Rough figures, taken from calculations and perturbed at random.

For the E$_{seg}$ (relative to bulk Si$_{0.75}$Ge$_{0.25}$) for the Si-on-Si$_{0.75}$Ge$_{0.25}$(001) heterojunction with Be incorporated on an interfacial Ge or Si lattice site (1.66·10¹⁴ at./cm²) (remark: the alloy is an ordered stand-in), the approximate r²SCAN value is about -0.05 eV.
Based on approximate r2SCAN+rVV10 with HSE06 band edges, the ΔE$_{v}$ (bottom layer relative to the top layer) for ZrSe2 on MoTe2 (remark: this method failed a lab check: barrier for holes) is estimated at about 1.00 eV.
Using approximate HSE06, we find that the (1+/0) level's depth below the conduction band minimum for Zr$_{\mathrm{Y}}$ in bixbyite yttrium(III) oxide is 0.69 eV.
In the approximate r2SCAN+rVV10 with HSE06 band edges description of the monoclinic zinc diarsenide (010)/orthorhombic calcium chloride (100) heterointerface, the ΔE$_{v}$ (film relative to the substrate) is about 3.70 eV.
Applied to the SiH/antimonene vdW heterojunction (remark: this method failed a lab check: barrier for holes), approximate r2SCAN+rVV10 with HSE06 band edges gives the ΔE$_{v}$ (bottom layer relative to the top layer) as 0.4 eV.
If you need the ΔE$_{v}$ (GaAs relative to Ge) for the interface between the GaAs film and the Ge(001) substrate, approximate HSE06 gives -0.74 eV.
In this work, the pair binding energy (neutral pair from neutral constituents, > 0 is attractive) for the H$_{\mathrm{i}}$–Te$_{\mathrm{As}}$ complex in zincblende gallium monoarsenide at the approximate HSE06 level is about 2.3 eV.
We report the approximate HSE06+SOC ΔE$_{c}$ (second layer relative to the first layer) for CdTe/Zn0.3125Cd0.125Mg0.5625Te on CdTe(001) as about 0.74 eV.
With exchange and correlation described by approximate r2SCAN (Ansatz, relaxing), the grain boundary segregation energy per defect for a (10-11) grain boundary in Ru with B in hole 1 is about -1.32 eV.
For B substituting for Ge or Si at the Si$_{0.5}$Ge$_{0.5}$/Si(110) heterointerface (0.6·10¹⁴ at./cm²) (remark: the alloy is an ordered stand-in), approximate r²SCAN gives the E$_{seg}$ (relative to bulk Si$_{0.5}$Ge$_{0.5}$) as about 0.0 eV.
For the (3-/4-) level relative to the valence band maximum of C on N's site next to a vacancy of Al in wurtzite AlN (P63mc) (remark: C_N–v_Al(-4) may not be converged; C_N–v_Al can rearrange into a lower defect), approximate HSE06 yields about 4.70 eV.
When Mg on Si's site next to interstitial Li in α-quartz SiO2 (P3221) is treated with approximate PBE0, the (1+/0) level relative to the valence band maximum is 1.48 eV.
For reference, the approximate r²SCAN ΔE$_{v}$ (Al$_{0.25}$Ga$_{0.75}$As relative to GaAs) for the junction between the Al$_{0.25}$Ga$_{0.75}$As layer and the underlying (001)-oriented GaAs is about -0.21 eV.
The predicted E$_{seg}$ (bulk → site) for the S_Si defect coordinated to 2 Ge and 2 Si at site 1 in plane 1 of Si$_{0.5}$Ge$_{0.5}$/a-Ti$_{0.50}$(Si,Ge)0.50 junction sample 11, using approximate HSE06+SOC, is about -1.6 eV.
